A fitted model's guesses for possibly hypothetical materials (not simulated directly).

We ran ML-r2SCAN on a (100)-oriented surface of V3NbO (vanadium niobium oxide) (Cmcm, orthorhombic) and found that its surface energy is 2.45 J/m². We ran ML-r2SCAN+rVV10 on NiGe(011) covered by Y(0001) (remark: this method failed a lab check) and found that its work of separation is 3.25 J/m². When C4H10N4O2 (C2/c, monoclinic) is calculated with ML-r2SCAN+rVV10, the hole mass is 5.8 m_e. When glassy Se0.44S0.28Sb0.21Ni0.07 is calculated with an ML model of a learned potential, the density is 4.30 g/cm³.